Estimated by a model fitted to DFT

Ta₃AlC₂(0001) on top of Ru₅Si₃(110) was studied in estimated r2SCAN+rVV10, where its work of separation equals 5.42 J/m².